Estimated by a model fitted to DFT

| compound | symmetry | case | method | remark | result |
|---|---|---|---|---|---|
| ordered zinc-blende SiGe | - | interstitial boron diffusion, charge state 0 | ML-DFT-HSE06 | - | migration barrier 0.81 eV |
| rutile SnO2 | #136 | calcium-for-tin substitution complexed with an aluminum-for-tin substitution | ML-DFT-HSE06 | shallow levels aren't counted | (-/0) acceptor level above the valence band 1.03 eV |
| wurtzite AlN | P63mc | In on Al's site next to a vacancy of N | surrogate DFT-HSE06 | - | association energy for neutral pair from neutral constituents (positive means attraction) 1.17 eV |
| wurtzite GaN | - | yttrium-for-gallium substitution complexed with a manganese-for-gallium substitution | ML-DFT-HSE06 | shallow levels aren't counted | (0/+) donor level above the valence band 0.88 eV |
| monoclinic HfO2 | #14 | interstitial lithium complexed with a tantalum-for-hafnium substitution | surrogate DFT-HSE06 | shallow levels aren't counted | (0/+) donor level above the valence band 4.78 eV |
| baddeleyite (ZrO2) | - | indium-for-zirconium substitution complexed with an arsenic-for-oxygen substitution | surrogate DFT-HSE06 | shallow levels aren't counted | (+/2+) double donor level above the valence band 2.45 eV |
| C | Fd-3m | interstitial Be next to interstitial Na | surrogate DFT-HSE06 | - | association energy for neutral pair from neutral constituents (positive means attraction) 0.97 eV |
| alpha-SnO | - | interstitial nitrogen complexed with a silicon-for-tin substitution | ML-DFT-HSE06 | - | association energy for neutral pair from neutral constituents (positive means attraction) 0.78 eV |
| 4H-SiC | P63mc | Mn on C's site next to O on Si's site | ML-estimated DFT-HSE06 | shallow levels aren't counted | (-/0) acceptor level below the conduction band 1.15 eV |
| theta-Al2O3 | - | interstitial lithium complexed with a zinc-for-aluminum substitution | estimated DFT-HSE06 | shallow levels aren't counted | (0/+) donor level above the valence band 0.38 eV |
| CuAu-type InGaAs2 | - | interstitial chromium complexed with interstitial beryllium, an ordered alloy | ML-predicted DFT-HSE06 | - | association energy for Be_i²⁺ + Cr_i⁺ + 2 e⁻ → (Be_i-Cr_i)⁺ (positive means attraction) 0.16 eV |
| zinc-blende AlAs | - | interstitial beryllium diffusion, charge state +2 | ML-predicted DFT-HSE06 | - | migration barrier 0.48 eV |